Estimated by a model fitted to DFT

At the ML-r²SCAN+rVV10 level, LuMg (110) grown on cubic copper(I) iodide (110) (remark: this method failed a lab check: work of separation) shows an interface separation energy of 1.5 J/m^2. At the ML-r²SCAN+rVV10 level, nickel monosilicide (001) grown on ditantalum boride (101) shows an interface separation energy of 4.58 J/m^2. According to ML-r²SCAN+rVV10, Mn2Au (001) grown on NaInS2 (10-11) (remark: this method failed a lab check: work of separation) has an interface separation energy of 1.37 J/m^2. At the ML-r²SCAN+rVV10 level, Pnma BaH2(100) on Fm-3m LiBr(110) shows an interface separation energy of 0.61 J/m^2. According to ML-r²SCAN+rVV10, lithium cobalt oxide (10-14) grown on dicalcium stannide (001) has an interface separation energy of 1.35 J/m^2. At the ML-r²SCAN+rVV10 level, dysprosium (0001) grown on rubidium hexachlorotellurate (111) (remark: this method failed a lab check: work of separation) shows an interface separation energy of 1.79 J/m^2. According to ML-r²SCAN+rVV10, dimolybdenum carbide (101) grown on zinc silicon nitride (100) (remark: this method failed a lab check: work of separation) has an interface separation energy of 2.58 J/m^2. According to ML-r²SCAN+rVV10, NbAu2 (10-10) grown on strontium metaantimonate (11-20) (remark: this method failed a lab check: work of separation) has an interface separation energy of 3.71 J/m^2. According to ML-r²SCAN+rVV10, Ti4O5 (100) grown on lanthanum monotelluride (100) has an interface separation energy of 1.25 J/m^2. According to ML-r²SCAN+rVV10, Sr3SiO (100) grown on sodium bromide (110) has an interface separation energy of 0.46 J/m^2. According to ML-r²SCAN+rVV10, chromium aluminum carbide (0001) grown on cubic copper(I) iodide (110) (remark: this method failed a lab check: work of separation) has an interface separation energy of 1.68 J/m^2. According to ML-r²SCAN+rVV10, titanium disilicide (010) [Cmcm] grown on vanadium nitride (100) has an interface separation energy of 2.49 J/m^2. According to ML-r²SCAN+rVV10, P63/mmc MnBi(10-10) on R-3c InF3(10-14) (remark: this method failed a lab check: work of separation) has an interface separation energy of 1.28 J/m^2. At the ML-r²SCAN+rVV10 level, Pm-3m NbO(110) on I-42d MgGeP2(100) (remark: this method failed a lab check: work of separation) shows an interface separation energy of 1.9 J/m^2. According to ML-r²SCAN+rVV10, iridium (100) grown on iron diarsenide (101) (remark: this method failed a lab check: work of separation) has an interface separation energy of 3.73 J/m^2. According to ML-r²SCAN+rVV10, I-42m Cu2HgSiTe4(001) on P4/nmm SnO(001) has an interface separation energy of 0.41 J/m^2.